ML-r2SCAN predicts that hexagonal TiVGeC [#186] has an imaginary dielectric function ε2 (interband only) at 1.5 eV of 21.3.

ML-r2SCAN predicts that hexagonal Mg6Al2As [#189] has an imaginary dielectric function ε2 (interband only) at 1.5 eV of 43.3.